Neural-network predictions for materials that may not exist:

Formula & Theory & Remark & n-type Schottky barrier [eV] \\
\hline
single-layer ZrNCl in contact with RhTe2 & ML-r2SCAN+rVV10 with HSE06 band edges & this method failed a lab check & 0.50 \\
single-layer arsenene in contact with NiSi2(111) & ML-r2SCAN+rVV10 with HSE06 band edges & this method failed a lab check & 0.75 \\
single-layer SnS in contact with Ni(100) & ML-r2SCAN+rVV10 with HSE06 band edges & this method failed a lab check & 0.69 \\
single-layer MoSSe (Se side down) in contact with HfTe2 & ML-r2SCAN+rVV10 with HSE06 band edges & this method failed a lab check & 1.21 \\
monolayer Bi2Se3 on TiSe2 & ML-r2SCAN+rVV10 with HSE06 band edges & this method failed a lab check & 0.00 \\
single-layer α-In2Se3 (tetrahedral In down) in contact with NbSe2 & ML-r2SCAN+rVV10 with HSE06 band edges & this method failed a lab check & 1.34 \\
single-layer PtSe2 in contact with Y(10-10) & ML-r2SCAN+rVV10 with HSE06 band edges & this method failed a lab check & 1.47 \\
single-layer GaTe in contact with Ni(111) & ML-r2SCAN+rVV10 with HSE06 band edges & this method failed a lab check & 0.70 \\
single-layer ZrSe2 in contact with W(110) & ML-r2SCAN+rVV10 with HSE06 band edges & this method failed a lab check & 0.37 \\
single-layer MoSe2 in contact with Ag(110) & ML-r2SCAN+rVV10 with HSE06 band edges & this method failed a lab check & 0.44 \\
single-layer BiOCl in contact with TiS2 & ML-r2SCAN+rVV10 with HSE06 band edges & this method failed a lab check & 1.27 \\
single-layer ZrS3 in contact with Y(0001) & ML-r2SCAN+rVV10 with HSE06 band edges & this method failed a lab check & -0.05 \\
single-layer Bi2Te3 in contact with Co(10-10) & ML-r2SCAN+rVV10 with HSE06 band edges & this method failed a lab check & -0.70 \\
monolayer ZrS2 on NbS2 & ML-r2SCAN+rVV10 with HSE06 band edges & this method failed a lab check & 1.13 \\
monolayer MoSi2N4 on Al(110) & ML-r2SCAN+rVV10 with HSE06 band edges & this method failed a lab check & 0.23 \\
monolayer SnO on HfN(100) & ML-r2SCAN+rVV10 with HSE06 band edges & this method failed a lab check & 1.26 \\
single-layer PbI2 in contact with Pd(100) & ML-r2SCAN+rVV10 with HSE06 band edges & this method failed a lab check & 1.00 \\
single-layer PdS2 in contact with WSi2(110) & ML-r2SCAN+rVV10 with HSE06 band edges & this method failed a lab check & 0.72 \\
single-layer GaSe in contact with Ni(100) & ML-r2SCAN+rVV10 with HSE06 band edges & this method failed a lab check & 0.94 \\
single-layer WSSe (Se side down) in contact with AuIn2(111) & ML-r2SCAN+rVV10 with HSE06 band edges & this method failed a lab check & 0.87 \\
monolayer ZrSe3 on Ta2Se & ML-r2SCAN+rVV10 with HSE06 band edges & this method failed a lab check & 0.44 \\
single-layer PbI2 in contact with AuAl2(111) & ML-r2SCAN+rVV10 with HSE06 band edges & this method failed a lab check & -0.15 \\
monolayer SnSe2 on Au(100) & ML-r2SCAN+rVV10 with HSE06 band edges & this method failed a lab check & 0.03 \\
single-layer PtSe2 in contact with Ru(11-20) & ML-r2SCAN+rVV10 with HSE06 band edges & this method failed a lab check & 1.53 \\
single-layer phosphorene in contact with Cu(111) & ML-r2SCAN+rVV10 with HSE06 band edges & this method failed a lab check & 0.46 \\
single-layer GaS in contact with ZrTe2 & ML-r2SCAN+rVV10 with HSE06 band edges & this method failed a lab check & 1.41 \\
single-layer MoSSe (S side down) in contact with TiTe2 & ML-r2SCAN+rVV10 with HSE06 band edges & this method failed a lab check & 0.63 \\
single-layer SnSe2 in contact with Bi(01-12) & ML-r2SCAN+rVV10 with HSE06 band edges & this method failed a lab check & 0.12 \\
monolayer SnO on CuZn(110) & ML-r2SCAN+rVV10 with HSE06 band edges & this method failed a lab check & 1.44 \\
single-layer Bi2Se3 in contact with NbN(100) & ML-r2SCAN+rVV10 with HSE06 band edges & this method failed a lab check & -0.86 \\
single-layer PtS2 in contact with VN(100) & ML-r2SCAN+rVV10 with HSE06 band edges & this method failed a lab check & 0.65 \\
single-layer BiOBr in contact with PtTe & ML-r2SCAN+rVV10 with HSE06 band edges & this method failed a lab check & -0.04 \\